| compound | method | remark | n-type Schottky barrier height [eV] |
|---|---|---|---|
| Ir2Si(010) [Pnma]/BaS3(001) [P-421m], lattice match 2 | ML-r²SCAN+rVV10 with HSE06 band edges | this method failed a lab check | 1.05 |
| MoN(10-10) [P63mc]/CsAgO(110) [I4/m] | ML-r²SCAN+rVV10 with HSE06 band edges | this method failed a lab check | 0.48 |
| Ti3AlN(100) [Pm-3m]/PbI2(0001) [P63mc] | ML-r²SCAN+rVV10 with HSE06 band edges | this method failed a lab check | -0.07 |
| Pmmn Cu3Sn(001) on I4/mmm SrO2(001) | ML-r²SCAN+rVV10 with HSE06 band edges | this method failed a lab check | 3.07 |
| P6/mmm TiB2(10-11) on Fm-3m PbS(100) | ML-r²SCAN+rVV10 with HSE06 band edges | this method failed a lab check | -0.21 |
| MoP(10-11) [P-6m2]/BaSnO3(100) [Pm-3m], lattice match 3 | ML-r²SCAN+rVV10 with HSE06 band edges | this method failed a lab check | -0.36 |
| Im-3m Cr(110) on R-3m GeSb2Te4(0001) | ML-r²SCAN+rVV10 with HSE06 band edges | this method failed a lab check | -0.11 |
| Ta(110) [Im-3m]/MgAl2O4(100) [Fd-3m] | ML-r²SCAN+rVV10 with HSE06 band edges | this method failed a lab check | 2.55 |
| TaN(100) [Fm-3m]/HfS3(001) [P21/m] | ML-r²SCAN+rVV10 with HSE06 band edges | this method failed a lab check | 0.25 |
| Pnma Ru2Si(001) on P4mm BaTiO3(100) | ML-r²SCAN+rVV10 with HSE06 band edges | this method failed a lab check | 0.27 |
| P42/mnm IrO2(110) on P4/nmm NaMgAs(001) | ML-r²SCAN+rVV10 with HSE06 band edges | this method failed a lab check | 1.19 |
| MnAl(201) [P4/mmm]/AlN(10-10) [P63mc], lattice match 2 | ML-r²SCAN+rVV10 with HSE06 band edges | this method failed a lab check | 2.72 |